compound & theory & potential step due to the interface dipole [eV] \\
\hline
P6/mmm LaCu2(0001) grown on P63/m Ba4Ta2O9(0001) & ML-r²SCAN+rVV10 & 3.46 \\
Fm-3m Au(111) grown on C2/c GdNbO4(110), fit 3 & ML-r²SCAN+rVV10 & 1.22 \\
Pm-3m LuPd(100) on I41/amd TaBO4(110) & ML-r²SCAN+rVV10 & -1.48 \\
P63/mmc Tl(10-10) grown on Pna21 ZnSiN2(010) & ML-r²SCAN+rVV10 & -1.21 \\
I4/mmm HfH2(112) grown on Pbca HfO2(011), fit 4 & ML-r²SCAN+rVV10 & 0.39 \\
Pm-3n Nb3Pt(110) grown on Pmc21 ScAlN2(110) [wurtzite (10-10)], fit 2 & ML-r²SCAN+rVV10 & 1.52 \\
P63mc BeO(11-20) grown on Pnma InSbS3(001) & ML-r²SCAN+rVV10 & 0.14 \\
P4/mmm TaRu(101) grown on Ia-3 In2O3(100) & ML-r²SCAN+rVV10 & 0.09 \\
P63/mmc AuSn(10-11) grown on R-3m KLaTe2(0001) & ML-r²SCAN+rVV10 & 2.71 \\
R-3m Bi(01-12) on I-42d ZnCN2(100) & ML-r²SCAN+rVV10 & -0.79 \\
P63/mmc NiSb(0001) grown on P21/c SrBiO3(010), fit 2 & ML-r²SCAN+rVV10 & 0.35 \\
Cmcm ZrSi2(010) on F-43m TiCoSb(100) & ML-r²SCAN+rVV10 & 0.80 \\